Formula; Method; Specific interfacial energy [J/m²]
Zr2Si on InAs(001); ML-r2SCAN; 0.00
CuTe on SiGe(100); ML-r2SCAN; 0.43
RuAl on AlAs(110); ML-r2SCAN; 1.12
CoSn2 on In2AsP(110); ML-r2SCAN; 0.64
GdSi on 6H-SiC(0001); ML-r2SCAN; 1.95
Y2C on Si(110); ML-r2SCAN; -0.30
Ti2Pd3 on Si(100); ML-r2SCAN; 0.08
NbNi3 on ZnTe(001); ML-r2SCAN; 1.19
TiCr2 on CdTe(001); ML-r2SCAN; 0.69
PtBi2 on Si(111), with Ga segregated at the interface; ML-r2SCAN; 0.38
CrB2 on O-terminated diamond(110); ML-r2SCAN; -0.97
Y2Au on AlN(0001); ML-r2SCAN; 1.19
TiSe on AlN(0001); ML-r2SCAN; 1.67
HfGa3 on ZnO(000-1); ML-r2SCAN; -2.19
NbH2 on GaN(000-1); ML-r2SCAN; -0.10
AuCu3 on SiGe(110); ML-r2SCAN; 0.81